a-Mg0.9Si0.1O1.1/GaN gate stack; ML-r²SCAN with hybrid band edges (remark: a learned potential made the glass; this method failed a lab check); conduction band offset (CBO, Mg0.9Si0.1O1.1 minus GaN) 1.38 eV
a-Al0.8Si0.2O2/AlGaAs2 gate stack; ML-r²SCAN with hybrid band edges (remark: a learned potential made the glass; this method failed a lab check); conduction band offset (CBO, Al0.8Si0.2O2 minus AlGaAs2) 1.76 eV
amorphous Pr2Ti2O7 on Ga2AsSb; ML-r²SCAN with hybrid band edges (remark: a learned potential made the glass; this method failed a lab check; 4f levels left out); conduction band offset (CBO, Pr2Ti2O7 minus Ga2AsSb) 1.96 eV
amorphous Zr0.8Si0.2O2 on Ge; ML-r²SCAN with hybrid band edges (remark: a learned potential made the glass; this method failed a lab check); conduction band offset (CBO, Zr0.8Si0.2O2 minus Ge) 2.43 eV
a-B2O3/4H-SiC gate stack; ML-r²SCAN with hybrid band edges (remark: a learned potential made the glass; this method failed a lab check); conduction band offset (CBO, B2O3 minus 4H-SiC) 3.68 eV
a-Al0.9Nd0.1O1.09N0.27/GaN gate stack; ML-r²SCAN with hybrid band edges (remark: a learned potential made the glass; this method failed a lab check; 4f levels left out); conduction band offset (CBO, Al0.9Nd0.1O1.09N0.27 minus GaN) 2.08 eV
a-Al0.9La0.1O1.5/InGaP2 gate stack; ML-r²SCAN with hybrid band edges (remark: a learned potential made the glass; this method failed a lab check); conduction band offset (CBO, Al0.9La0.1O1.5 minus InGaP2) 2.37 eV
amorphous Al0.8Mg0.2O1.4 on InGaAs2; ML-r²SCAN with hybrid band edges (remark: a learned potential made the glass; this method failed a lab check); conduction band offset (CBO, Al0.8Mg0.2O1.4 minus InGaAs2) 2.94 eV
a-Si0.7Ca0.3O1.7/InAlAs2 gate stack; ML-r²SCAN with hybrid band edges (remark: a learned potential made the glass; this method failed a lab check); conduction band offset (CBO, Si0.7Ca0.3O1.7 minus InAlAs2) 2.77 eV
a-Sm0.8Ho0.2O1.5/4H-SiC gate stack; ML-r²SCAN with hybrid band edges (remark: a learned potential made the glass; this method failed a lab check; 4f levels left out); conduction band offset (CBO, Sm0.8Ho0.2O1.5 minus 4H-SiC) -0.33 eV
a-Ge0.7Nb0.3O1.84N0.2/InGaAs2 gate stack; ML-r²SCAN with hybrid band edges (remark: a learned potential made the glass; this method failed a lab check); conduction band offset (CBO, Ge0.7Nb0.3O1.84N0.2 minus InGaAs2) 1.83 eV
a-Zr0.9Si0.1O2/Ga2AsP gate stack; ML-r²SCAN with hybrid band edges (remark: a learned potential made the glass; this method failed a lab check); conduction band offset (CBO, Zr0.9Si0.1O2 minus Ga2AsP) 1.24 eV
amorphous Y0.6Al0.4O1.09N0.27 on GaN; ML-r²SCAN with hybrid band edges (remark: a learned potential made the glass; this method failed a lab check); conduction band offset (CBO, Y0.6Al0.4O1.09N0.27 minus GaN) 1.45 eV
a-Y0.8Al0.2O1.5/Ge gate stack; ML-r²SCAN with hybrid band edges (remark: a learned potential made the glass; this method failed a lab check); conduction band offset (CBO, Y0.8Al0.2O1.5 minus Ge) 2.67 eV
amorphous Nb0.6Ga0.4O2.1 on Ge; ML-r²SCAN with hybrid band edges (remark: a learned potential made the glass; this method failed a lab check); conduction band offset (CBO, Nb0.6Ga0.4O2.1 minus Ge) 1.39 eV
a-ScO0.91N0.39/Ge gate stack; ML-r²SCAN with hybrid band edges (remark: a learned potential made the glass; this method failed a lab check); conduction band offset (CBO, Sc1O0.91N0.39 minus Ge) 1.91 eV
a-Si0.6Be0.4O1.6/ML MoS2 gate stack; ML-r²SCAN with hybrid band edges (remark: a learned potential made the glass; this method failed a lab check); conduction band offset (CBO, Si0.6Be0.4O1.6 minus MoS2) 3.18 eV
a-Hf0.7Ga0.3O1.85/Ga2AsSb gate stack; ML-r²SCAN with hybrid band edges (remark: a learned potential made the glass; this method failed a lab check); conduction band offset (CBO, Hf0.7Ga0.3O1.85 minus Ga2AsSb) 2.14 eV
amorphous Si2Ta2O9 on SiGe3; ML-r²SCAN with hybrid band edges (remark: a learned potential made the glass; this method failed a lab check); conduction band offset (CBO, Si2Ta2O9 minus SiGe3) 1.70 eV
a-Lu0.6Hf0.4O1.24P0.31/Ge7Sn gate stack; ML-r²SCAN with hybrid band edges (remark: a learned potential made the glass; this method failed a lab check); conduction band offset (CBO, Lu0.6Hf0.4O1.24P0.31 minus Ge7Sn) 2.71 eV
amorphous La0.8B0.2O1.6 on Si3Ge; ML-r²SCAN with hybrid band edges (remark: a learned potential made the glass; this method failed a lab check); conduction band offset (CBO, La0.8B0.2O1.6 minus Si3Ge) 2.37 eV
amorphous Ga0.9Nb0.1O1.6 on GaN; ML-r²SCAN with hybrid band edges (remark: a learned potential made the glass; this method failed a lab check); conduction band offset (CBO, Ga0.9Nb0.1O1.6 minus GaN) 0.66 eV
a-Sc0.7Ti0.3O1.65/GaN gate stack; ML-r²SCAN with hybrid band edges (remark: a learned potential made the glass; this method failed a lab check); conduction band offset (CBO, Sc0.7Ti0.3O1.65 minus GaN) 1.26 eV
a-Si0.6Sc0.4O1.8/SiGe gate stack; ML-r²SCAN with hybrid band edges (remark: a learned potential made the glass; this method failed a lab check); conduction band offset (CBO, Si0.6Sc0.4O1.8 minus SiGe) 2.85 eV
a-Zr0.9Al0.1O1.95/Si gate stack; ML-r²SCAN with hybrid band edges (remark: a learned potential made the glass; this method failed a lab check); conduction band offset (CBO, Zr0.9Al0.1O1.95 minus Si) 1.16 eV
a-Ho0.8B0.2O0.33N0.78/GaN gate stack; ML-r²SCAN with hybrid band edges (remark: a learned potential made the glass; this method failed a lab check; 4f levels left out); conduction band offset (CBO, Ho0.8B0.2O0.33N0.78 minus GaN) 0.63 eV
a-Zn0.5Zr0.5O1.09N0.27/ML WS2 gate stack; ML-r²SCAN with hybrid band edges (remark: a learned potential made the glass; this method failed a lab check); conduction band offset (CBO, Zn0.5Zr0.5O1.09N0.27 minus WS2) 1.48 eV
a-Al0.8B0.2O0.33N0.78/ML WS2 gate stack; ML-r²SCAN with hybrid band edges (remark: a learned potential made the glass; this method failed a lab check); conduction band offset (CBO, Al0.8B0.2O0.33N0.78 minus WS2) 1.49 eV
a-Si0.6Zn0.4O1.16N0.29/4H-SiC gate stack; ML-r²SCAN with hybrid band edges (remark: a learned potential made the glass; this method failed a lab check); conduction band offset (CBO, Si0.6Zn0.4O1.16N0.29 minus 4H-SiC) 0.87 eV
a-Ta0.8Ho0.2O2.3/GaN gate stack; ML-r²SCAN with hybrid band edges (remark: a learned potential made the glass; this method failed a lab check; 4f levels left out); conduction band offset (CBO, Ta0.8Ho0.2O2.3 minus GaN) 1.42 eV
a-Ca2Ga2O5/Ge7Sn gate stack; ML-r²SCAN with hybrid band edges (remark: a learned potential made the glass; this method failed a lab check); conduction band offset (CBO, Ca2Ga2O5 minus Ge7Sn) 1.97 eV
a-Y0.9B0.1O1.5/GaN gate stack; ML-r²SCAN with hybrid band edges (remark: a learned potential made the glass; this method failed a lab check); conduction band offset (CBO, Y0.9B0.1O1.5 minus GaN) 1.61 eV